## In0.75Ga0.25As/GaAs0.0625Sb0.9375 on GaSb(001)
ML-HSE06+SOC results
remark: this method failed a lab check
conduction band offset Ec(GaAs₀.₀₆₂₅Sb₀.₉₃₇₅) − Ec(In₀.₇₅Ga₀.₂₅As): 0.8 eV

## InGaAs (In content 25%)/InAlAs (In content 56.25%) heterojunction, strained to In₀.₂₅Al₀.₇₅Sb (001)
ML-HSE06+SOC results
remark: this method failed a lab check
conduction band offset Ec(In₀.₅₆₂₅Al₀.₄₃₇₅As) − Ec(In₀.₂₅Ga₀.₇₅As): 0.5 eV

## InGaAs (In content 37.5%)/In₀.₉₃₇₅Al₀.₀₆₂₅As₀.₆₈₇₅P₀.₃₁₂₅ heterojunction, strained to GaSb (110)
ML-HSE06+SOC results
remark: this method failed a lab check
conduction band offset Ec(In₀.₉₃₇₅Al₀.₀₆₂₅As₀.₆₈₇₅P₀.₃₁₂₅) − Ec(In₀.₃₇₅Ga₀.₆₂₅As): 0.3 eV

## In₀.₁₈₇₅Al₀.₂₅Ga₀.₅₆₂₅As/GaSb heterojunction, strained to AlP (001)
ML-HSE06+SOC results
remark: this method failed a lab check
conduction band offset Ec(GaSb) − Ec(In₀.₁₈₇₅Al₀.₂₅Ga₀.₅₆₂₅As): -0.2 eV

## InGaP (In content 18.75%)/In₀.₂₅Al₀.₁₂₅Ga₀.₆₂₅As heterojunction, strained to GaAs (001)
ML-HSE06+SOC results
remark: this method failed a lab check
conduction band offset Ec(In₀.₂₅Al₀.₁₂₅Ga₀.₆₂₅As) − Ec(In₀.₁₈₇₅Ga₀.₈₁₂₅P): -0.3 eV

## GaAs/GaAsP (P content 6.25%) heterojunction, strained to InAs₀.₈₁₂₅P₀.₁₈₇₅ (001)
ML-HSE06+SOC results
remark: this method failed a lab check
conduction band offset Ec(GaAs₀.₉₃₇₅P₀.₀₆₂₅) − Ec(GaAs): 0.0 eV

## In0.3125Ga0.6875As0.5625Sb0.4375/In0.125Al0.8125Ga0.0625As on In0.8125Ga0.1875As0.3125P0.6875(001)
ML-HSE06+SOC results
remark: this method failed a lab check
conduction band offset Ec(In₀.₁₂₅Al₀.₈₁₂₅Ga₀.₀₆₂₅As) − Ec(In₀.₃₁₂₅Ga₀.₆₈₇₅As₀.₅₆₂₅Sb₀.₄₃₇₅): 0.4 eV

## CdSe/Hg₀.₃₁₂₅Mg₀.₆₈₇₅Se₀.₁₈₇₅Te₀.₈₁₂₅ heterojunction, strained to ZnSe₀.₂₅Te₀.₇₅ (001)
ML-HSE06+SOC results
remark: this method failed a lab check
conduction band offset Ec(Hg₀.₃₁₂₅Mg₀.₆₈₇₅Se₀.₁₈₇₅Te₀.₈₁₂₅) − Ec(CdSe): 0.7 eV

## Al0.1875Ga0.8125N/In0.3125Ga0.6875N on Al0.1875Ga0.8125N(10−10)
ML-HSE06+SOC results
remark: this method failed a lab check
conduction band offset Ec(In₀.₃₁₂₅Ga₀.₆₈₇₅N) − Ec(Al₀.₁₈₇₅Ga₀.₈₁₂₅N): -1.0 eV

## GaAs/InAlAs (In content 75%) heterojunction, strained to InAs₀.₆₂₅P₀.₃₇₅ (001)
ML-HSE06+SOC results
remark: this method failed a lab check
conduction band offset Ec(In₀.₇₅Al₀.₂₅As) − Ec(GaAs): 0.1 eV

## AlAs/AlAsSb (Sb content 62.5%) heterojunction, strained to InP (001)
ML-HSE06+SOC results
remark: this method failed a lab check
conduction band offset Ec(AlAs₀.₃₇₅Sb₀.₆₂₅) − Ec(AlAs): 0.3 eV

## In₀.₀₆₂₅Al₀.₈₁₂₅Ga₀.₁₂₅As₀.₃₁₂₅Sb₀.₆₈₇₅/InAlAs (In content 25%) heterojunction, strained to InP (001)
ML-HSE06+SOC results
remark: this method failed a lab check
conduction band offset Ec(In₀.₂₅Al₀.₇₅As) − Ec(In₀.₀₆₂₅Al₀.₈₁₂₅Ga₀.₁₂₅As₀.₃₁₂₅Sb₀.₆₈₇₅): -0.2 eV

## InAlP (In content 68.75%)/AlSb heterojunction, strained to InP (001)
ML-HSE06+SOC results
remark: this method failed a lab check
conduction band offset Ec(AlSb) − Ec(In₀.₆₈₇₅Al₀.₃₁₂₅P): 0.2 eV

## InGaAs (In content 87.5%)/InGaP (In content 75%) heterojunction, strained to InP (001)
ML-HSE06+SOC results
remark: this method failed a lab check
conduction band offset Ec(In₀.₇₅Ga₀.₂₅P) − Ec(In₀.₈₇₅Ga₀.₁₂₅As): 0.5 eV

## Al0.8125Ga0.1875As/In0.25Al0.75As0.875P0.125 on In0.375Al0.625As(001)
ML-HSE06+SOC results
remark: this method failed a lab check
conduction band offset Ec(In₀.₂₅Al₀.₇₅As₀.₈₇₅P₀.₁₂₅) − Ec(Al₀.₈₁₂₅Ga₀.₁₈₇₅As): 0.1 eV

## In0.4375Ga0.5625As/Zn0.125Mg0.875S0.625Te0.375 on AlAs0.6875Sb0.3125(001)
ML-HSE06+SOC results
remark: this method failed a lab check
conduction band offset Ec(Zn₀.₁₂₅Mg₀.₈₇₅S₀.₆₂₅Te₀.₃₇₅) − Ec(In₀.₄₃₇₅Ga₀.₅₆₂₅As): 1.1 eV

## InGaSb (In content 12.5%)/InAlAs (In content 93.75%) heterojunction, strained to InP (001)
ML-HSE06+SOC results
remark: this method failed a lab check
conduction band offset Ec(In₀.₉₃₇₅Al₀.₀₆₂₅As) − Ec(In₀.₁₂₅Ga₀.₈₇₅Sb): -0.9 eV

## MgS0.1875Te0.8125/Hg0.625Cd0.375S0.125Te0.875 on MgSe0.3125Te0.6875(001)
ML-HSE06+SOC results
remark: this method failed a lab check
conduction band offset Ec(Hg₀.₆₂₅Cd₀.₃₇₅S₀.₁₂₅Te₀.₈₇₅) − Ec(MgS₀.₁₈₇₅Te₀.₈₁₂₅): -1.6 eV

## In₀.₃₁₂₅Al₀.₄₃₇₅Ga₀.₂₅As₀.₁₈₇₅P₀.₈₁₂₅/GaAs heterojunction, strained to GaAs (001)
ML-HSE06+SOC results
remark: this method failed a lab check
conduction band offset Ec(GaAs) − Ec(In₀.₃₁₂₅Al₀.₄₃₇₅Ga₀.₂₅As₀.₁₈₇₅P₀.₈₁₂₅): -0.2 eV

## Ge0.875Sn0.125/Si0.0625Ge0.84375Sn0.09375 on Si(110)
ML-HSE06+SOC results
remark: this method failed a lab check
conduction band offset Ec(Si₀.₀₆₂₅Ge₀.₈₄₃₇₅Sn₀.₀₉₃₇₅) − Ec(Ge₀.₈₇₅Sn₀.₁₂₅): 0.1 eV

## CdTe/ZnCdTe (Zn content 18.75%) heterojunction, strained to InSb (110)
ML-HSE06+SOC results
remark: this method failed a lab check
conduction band offset Ec(Zn₀.₁₈₇₅Cd₀.₈₁₂₅Te) − Ec(CdTe): 0.0 eV

## AlSb/InAlSb (In content 43.75%) heterojunction, strained to InAs (001)
ML-HSE06+SOC results
remark: this method failed a lab check
conduction band offset Ec(In₀.₄₃₇₅Al₀.₅₆₂₅Sb) − Ec(AlSb): 0.0 eV

## InAs₀.₁₈₇₅P₀.₃₇₅Sb₀.₄₃₇₅/In₀.₃₁₂₅Ga₀.₆₈₇₅As₀.₂₅Sb₀.₇₅ heterojunction, strained to InP (001)
ML-HSE06+SOC results
remark: this method failed a lab check
conduction band offset Ec(In₀.₃₁₂₅Ga₀.₆₈₇₅As₀.₂₅Sb₀.₇₅) − Ec(InAs₀.₁₈₇₅P₀.₃₇₅Sb₀.₄₃₇₅): 0.3 eV

## In₀.₄₃₇₅Ga₀.₅₆₂₅As₀.₉₃₇₅Sb₀.₀₆₂₅/In₀.₇₅Al₀.₂₅As₀.₃₇₅P₀.₆₂₅ heterojunction, strained to GaAs₀.₇₅Sb₀.₂₅ (001)
ML-HSE06+SOC results
remark: this method failed a lab check
conduction band offset Ec(In₀.₇₅Al₀.₂₅As₀.₃₇₅P₀.₆₂₅) − Ec(In₀.₄₃₇₅Ga₀.₅₆₂₅As₀.₉₃₇₅Sb₀.₀₆₂₅): 0.4 eV

## In0.25Ga0.75As/In0.0625Al0.9375As0.9375Sb0.0625 on GaAs(110)
ML-HSE06+SOC results
remark: this method failed a lab check
conduction band offset Ec(In₀.₀₆₂₅Al₀.₉₃₇₅As₀.₉₃₇₅Sb₀.₀₆₂₅) − Ec(In₀.₂₅Ga₀.₇₅As): 0.2 eV

## AlN/InAlN (In content 25%) heterojunction, strained to AlN (0001)
ML-HSE06+SOC results
remark: this method failed a lab check
conduction band offset Ec(In₀.₂₅Al₀.₇₅N) − Ec(AlN): -1.5 eV

## HgZnTe (Hg content 68.75%)/CdTe heterojunction, strained to CdSe₀.₆₈₇₅Te₀.₃₁₂₅ (110)
ML-HSE06+SOC results
remark: this method failed a lab check
conduction band offset Ec(CdTe) − Ec(Hg₀.₆₈₇₅Zn₀.₃₁₂₅Te): 0.7 eV

## GaAsSb (Sb content 43.75%)/InAlAs (In content 43.75%) heterojunction, strained to In₀.₁₂₅Al₀.₈₇₅As (001)
ML-HSE06+SOC results
remark: this method failed a lab check
conduction band offset Ec(In₀.₄₃₇₅Al₀.₅₆₂₅As) − Ec(GaAs₀.₅₆₂₅Sb₀.₄₃₇₅): 0.1 eV

## In0.4375Al0.5625As/In0.125Al0.875As on InP(001)
ML-HSE06+SOC results
remark: this method failed a lab check
conduction band offset Ec(In₀.₁₂₅Al₀.₈₇₅As) − Ec(In₀.₄₃₇₅Al₀.₅₆₂₅As): 0.1 eV

## CdMgS (Cd content 93.75%)/HgCdS (Hg content 31.25%) heterojunction, strained to GaAs (001)
ML-HSE06+SOC results
remark: this method failed a lab check
conduction band offset Ec(Hg₀.₃₁₂₅Cd₀.₆₈₇₅S) − Ec(Cd₀.₉₃₇₅Mg₀.₀₆₂₅S): -0.5 eV

## In0.75Al0.25As/In0.1875Al0.8125As0.5Sb0.5 on GaSb(001)
ML-HSE06+SOC results
remark: this method failed a lab check
conduction band offset Ec(In₀.₁₈₇₅Al₀.₈₁₂₅As₀.₅Sb₀.₅) − Ec(In₀.₇₅Al₀.₂₅As): 0.9 eV

## AlGaAs (Al content 6.25%)/InAsP (P content 56.25%) heterojunction, strained to Ge (110)
ML-HSE06+SOC results
remark: this method failed a lab check
conduction band offset Ec(InAs₀.₄₃₇₅P₀.₅₆₂₅) − Ec(Al₀.₀₆₂₅Ga₀.₉₃₇₅As): -0.3 eV